Neural-network predictions (not first-principles results).

[ML-DFT (r2SCAN)] BaSr2I6 (C2/c): predicted energy band gap = 4.14 eV
[ML-r2SCAN+rVV10] RbTl3Ni4S2Br6F2 (P21/m): predicted energy band gap = 1.16 eV
[ML-DFT (r2SCAN)] triclinic Na3OSb (P1): predicted energy band gap = 1.09 eV
[ML-DFT (r2SCAN)] triclinic Al2BaSe6Si (P1): predicted energy band gap = 3.00 eV
[ML-DFT (r2SCAN)] MgRu5 (C2): predicted energy band gap = 0.00 eV
[ML-DFT (r2SCAN)] hexagonal tungsten mononitride (P63mc): predicted energy band gap = 0.00 eV
[ML-DFT (PBEsol)] MoFeIn2B2 (Amm2): predicted energy band gap = 0.00 eV
[ML-r2SCAN+rVV10] tetragonal Bi2Na4S (I4/mmm): predicted energy band gap = 0.00 eV
[ML-r2SCAN+rVV10] tetragonal FeO6Sc3 (P-4): predicted energy band gap = 1.86 eV
[ML-DFT (PBEsol)] hexagonal Be3Cr3FeTi2 (P-62m): predicted energy band gap = 0.00 eV
[ML-r2SCAN+rVV10] monoclinic Ge8H11O5Rh (P21/m): predicted energy band gap = 2.10 eV
[ML-DFT (r2SCAN)] triclinic Bi15Lu16NbO48 (P1): predicted energy band gap = 0.67 eV
[ML-r2SCAN+rVV10] trigonal CaO9Sr6Y2 (P-31m): predicted energy band gap = 0.00 eV
[ML-DFT (r2SCAN)] orthorhombic B3ReTi (Cmcm): predicted energy band gap = 0.00 eV
[ML-DFT (r2SCAN)] tetragonal Ag3Ca12Mg (P4/mmm): predicted energy band gap = 0.00 eV
[ML-r2SCAN+rVV10] triclinic H22Hf17O5Se (P1): predicted energy band gap = 0.00 eV